Ta0.6Hf0.4O1.67N0.42 on a GaN substrate by ML-r2SCAN with hybrid band edges (remark: a learned potential made the glass; this method failed a lab check) => conduction-band offset ΔE_c (insulator minus the semiconductor) 0.90 eV
amorphous P0.8Si0.2O2.4 on 4H-SiC by ML-r2SCAN with hybrid band edges (remark: a learned potential made the glass; this method failed a lab check) => conduction-band offset ΔE_c (insulator minus the semiconductor) 4.61 eV